ML estimates for real and hypothetical materials (not calculations):

monoclinic CsAsO3 [P21/c, No. 14] / ML-r2SCAN+rVV10 / shear modulus μ 11 GPa